Neural-network predictions

Ca3Si2O5(OH)4 (P31m, trigonal)
functional: ML-r2SCAN+U+rVV10 shifted to the HSE06 gap
theoretical maximum power conversion efficiency of a 0.5 μm thick solar cell from direct absorption: 0.0 %

lithium magnesium protactinium selenide (Li3Mg2PaSe6) (C2/m, monoclinic)
functional: ML-r2SCAN shifted to the HSE06 gap
theoretical maximum power conversion efficiency of a 0.5 μm thick solar cell from direct absorption: 5.4 %

(NH4)2PdI6 (P21/c)
functional: ML-r2SCAN+rVV10 shifted to the HSE06 gap
theoretical maximum power conversion efficiency of a 0.5 μm thick solar cell from direct absorption: 24.5 %

Zr4O7(O2) (P1, triclinic)
functional: ML-r2SCAN shifted to the HSE06 gap
theoretical maximum power conversion efficiency of a 0.5 μm thick solar cell from direct absorption: 0.0 %

Li2SrSe2 (R-3m)
functional: ML-r2SCAN+rVV10 shifted to the HSE06 gap
theoretical maximum power conversion efficiency of a 0.5 μm thick solar cell from direct absorption: 0.0 %

Ba2ErGaS5 (P-1)
functional: ML-r2SCAN+rVV10 shifted to the HSE06 gap
theoretical maximum power conversion efficiency of a 0.5 μm thick solar cell from direct absorption: 1.1 %

Ca4SiN4 (Pnma, orthorhombic)
functional: ML-r2SCAN shifted to the HSE06 gap
theoretical maximum power conversion efficiency of a 0.5 μm thick solar cell from direct absorption: 4.2 %

Na2YScS4 (P2/m)
functional: ML-r2SCAN+rVV10 shifted to the HSE06 gap
theoretical maximum power conversion efficiency of a 0.5 μm thick solar cell from direct absorption: 1.3 %

strontium lanthanum tin oxide (SrLa2SnO6) (R3, rhombohedral)
functional: ML-r2SCAN shifted to the HSE06 gap
theoretical maximum power conversion efficiency of a 0.5 μm thick solar cell from direct absorption: 0.0 %

rubidium yttrium neptunium selenide (Rb3Y2NpSe6) (C2/m, monoclinic)
functional: ML-r2SCAN+rVV10 shifted to the HSE06 gap
theoretical maximum power conversion efficiency of a 0.5 μm thick solar cell from direct absorption: 17.5 %

thorium pyrophosphate (ThP2O7) (R-3, rhombohedral)
functional: ML-r2SCAN shifted to the HSE06 gap
theoretical maximum power conversion efficiency of a 0.5 μm thick solar cell from direct absorption: 0.0 %

barium manganese fluoride (Ba3Mn2F12) (Pnnm, orthorhombic)
functional: ML-r2SCAN shifted to the HSE06 gap
theoretical maximum power conversion efficiency of a 0.5 μm thick solar cell from direct absorption: 0.1 %

AcSBr (P21/c, monoclinic)
functional: ML-r2SCAN+rVV10 shifted to the HSE06 gap
theoretical maximum power conversion efficiency of a 0.5 μm thick solar cell from direct absorption: 0.0 %

RaNa9P20 (R-3c)
functional: ML-r2SCAN shifted to the HSE06 gap
theoretical maximum power conversion efficiency of a 0.5 μm thick solar cell from direct absorption: 17.2 %

LaTi3O6 (P21/m)
functional: ML-r2SCAN+U shifted to the HSE06 gap
theoretical maximum power conversion efficiency of a 0.5 μm thick solar cell from direct absorption: 22.9 %

Be2(AlO3)Cl (R-3c, rhombohedral)
functional: ML-r2SCAN shifted to the HSE06 gap
theoretical maximum power conversion efficiency of a 0.5 μm thick solar cell from direct absorption: 0.0 %

GaCuF5 (R-3c)
functional: ML-r2SCAN shifted to the HSE06 gap
theoretical maximum power conversion efficiency of a 0.5 μm thick solar cell from direct absorption: 0.0 %

strontium lead zirconium oxide (Sr2PbZrO6) (P21/c, monoclinic)
functional: ML-r2SCAN shifted to the HSE06 gap
theoretical maximum power conversion efficiency of a 0.5 μm thick solar cell from direct absorption: 0.0 %

Y4N2O2Se (C2/m, monoclinic)
functional: ML-r2SCAN shifted to the HSE06 gap
theoretical maximum power conversion efficiency of a 0.5 μm thick solar cell from direct absorption: 3.3 %

Ba4Sb2O9 (P21/c)
functional: ML-r2SCAN shifted to the HSE06 gap
theoretical maximum power conversion efficiency of a 0.5 μm thick solar cell from direct absorption: 0.0 %

intermetallic LaZn3Bi3 (R-3, rhombohedral)
functional: ML-r2SCAN shifted to the HSE06 gap + SOC
theoretical maximum power conversion efficiency of a 0.5 μm thick solar cell from direct absorption: 3.7 %

K9PO5F4 (Ibam, orthorhombic)
functional: ML-r2SCAN shifted to the HSE06 gap
theoretical maximum power conversion efficiency of a 0.5 μm thick solar cell from direct absorption: 0.1 %

C14H12Hf2O4As (R-3m, rhombohedral)
functional: ML-r2SCAN+rVV10 shifted to the HSE06 gap
theoretical maximum power conversion efficiency of a 0.5 μm thick solar cell from direct absorption: 0.4 %

magnesium cadmium plutonium oxide (MgCd2PuO6) (R3, rhombohedral)
functional: ML-r2SCAN shifted to the HSE06 gap
theoretical maximum power conversion efficiency of a 0.5 μm thick solar cell from direct absorption: 5.8 %